# A fitted model's guesses for known or invented materials

ML-r2SCAN run on CsTb2CuS4 (space group Cmcm) finished: formation energy = -1.93 eV/atom
an ML model of a dielectric-dependent hybrid+SOC run on Ca0.5Pb0.5Zr0.5Sn0.5O3/BaHfxSn1−xO3 (x = 0.75) interface, coherently strained to (001)-oriented SrSn0.75Ti0.25O3 (remark: this method failed a lab check) finished: electron barrier from the first layer into the second = 0.42 eV
ML-r2SCAN+rVV10 with HSE06 band edges run on Pd(001) on ThO2(110) (fluorite structure) finished: electron barrier = 3.66 eV
ML-r2SCAN+rVV10 run on Sc3MgGa (space group Cmcm) finished: bulk modulus = 66 GPa
ML-r2SCAN run on a-Si0.47Al0.28Zr0.25O1.86 (remark: a learned potential made the glass) finished: static dielectric constant = 8.0
ML-r2SCAN+rVV10 run on amorphous La83Ga17 oxide (remark: a learned potential made the glass) finished: Young's modulus = 79 GPa
ML-r2SCAN+rVV10 with HSE06 band edges run on gallium antimonide (space group #216), Y substitutional on Ga (YGa) (remark: further charges may be stable) finished: transition level above valence band (0/-1) = 1.03 eV
ML-r2SCAN run on Ba2SrB2S6 (space group #12), T/K = 300 finished: isotopically pure lattice thermal conductivity = 1.06 W/(m K)